Neural-network predictions for materials that may not exist.

[ML-r2SCAN meta-GGA] Ta4NiAs (Cmmm): E_form = -0.30 eV atom⁻¹
[ML-r2SCAN meta-GGA] Al3AuV4 (Immm): E_form = -0.32 eV atom⁻¹
[ML-r2SCAN meta-GGA] Mn2Sc7PrSb2 (Pmmm): E_form = -0.44 eV atom⁻¹
[ML-r2SCAN+rVV10] TiInBa2S5 (Cmc21): E_form = -1.80 eV atom⁻¹
[ML-r2SCAN+rVV10] RbNaCdSe2 (Cmme): E_form = -1.14 eV atom⁻¹
[ML-r2SCAN meta-GGA] Ta2RbCsS6 (Pba2): E_form = -1.35 eV atom⁻¹
[ML-r2SCAN+rVV10] La3PbAs4 (P2/c): E_form = -1.29 eV atom⁻¹
[ML-r2SCAN meta-GGA] Hf3Au2In3 (P-62m): E_form = -0.38 eV atom⁻¹
[ML-r2SCANh] PbMg3C4O12 (R32): E_form = -2.05 eV atom⁻¹
[ML-r2SCAN meta-GGA] Ti4Cu5Ba2 (Fmmm): E_form = 0.03 eV atom⁻¹
[ML-r2SCAN meta-GGA] Ca8Gd2Ga8Ir3Au (Pmc21): E_form = -0.64 eV atom⁻¹
[ML-r2SCAN meta-GGA] Sc4CdO7 (C2/c): E_form = -3.33 eV atom⁻¹
[ML-r2SCAN meta-GGA] BiMg2HgPd4 (I4/mmm): E_form = -0.47 eV atom⁻¹
[ML-r2SCAN+rVV10] Nb4SbBi (P1): E_form = -0.17 eV atom⁻¹
[ML-r2SCAN meta-GGA] Al6Co8NaSb2 (P4/mmm): E_form = -0.34 eV atom⁻¹
[ML-r2SCANh] wurtzite-stannite copper magnesium tin sulfide: E_form = -0.77 eV atom⁻¹
[ML-r2SCAN meta-GGA] WIr4ZnTi10 (Im-3m): E_form = -0.57 eV atom⁻¹
[ML-r2SCAN meta-GGA] LuY2Ca2O4 (I4/mmm): E_form = -2.78 eV atom⁻¹
[ML-r2SCAN meta-GGA] Y2Ca6K (P4/mmm): E_form = 0.09 eV atom⁻¹
[ML-r2SCAN+U] Mn4GaFeSi2O13 (P-1): E_form = -2.27 eV atom⁻¹
[ML-r2SCAN meta-GGA] TaB2PO4 (C2): E_form = -2.21 eV atom⁻¹
[ML-DFT (PBEsol)] Ru2NiSc6 (Fmmm): E_form = -0.36 eV atom⁻¹
[ML-r2SCAN+rVV10] ZnSbAsO4 (C2): E_form = -1.45 eV atom⁻¹
[ML-HSE06 hybrid DFT] phosphorus pentoxide (P4O10) (R3): E_form = -2.03 eV atom⁻¹